Estimates, from a fitted model

# ML-estimated energy gap [electron-volts]
HfS1.72Te0.28: 1.08
Sr2Ga0.94Mn0.06NbO6: 3.23
Cs3KCeCdCl9: 3.54
Cs3.4K0.6Nb11O30: 3.57
LiAl(ClO3)4 [P-1, no. 2]: 7.45
SrZnSiSe4: 3.21
Ba2Si0.2Ge0.8: 0.55
Tl4V2S11 [P-1, no. 2]: 1.51